Estimates, from a fitted model

# ML-estimated band gap E_g [electron-volts]; ML-estimated bulk modulus [gigapascals]
CsAl5Zn4S12 = 3.93, 37
Y2.9Si5Bi0.1N9O = 3.81, 160
SnTe0.2Se0.8 (Pnma, No. 62) = 0.68, 35
RbMg0.3Cr4.7Se8 = 0.80, 57
Sc1.94Mn0.06O3 = 4.63, 190
GdSb2O4Cl = 2.30, 73
P2Ni4Se6O21 = 4.06, 61
Cd0.3Hg0.7S (F-43m, No. 216) = 0.99, 58
WBiNa3O4F4 = 3.84, 49
Zn4Al5RbSe12 = 3.09, 35
DyH2BrO2 = 5.36, 58
TiAg3LiSe4 = 1.71, 36
Sr0.95Ba0.05SmCuS3 = 2.33, 60
Zn2TeO5 = 3.56, 140
NdSmZn2Se5 = 1.69, 59
Cu2CdGeS0.57Se3.43 = 1.40, 65